| Crystal | Symmetry | Method | Surface energy per unit area [J m-2] |
|---|---|---|---|
| hexagonal Fe₃Ir₄B₃ (11-20) surface | P6₃mc, No. 186 | ML-r²SCAN | 2.29 |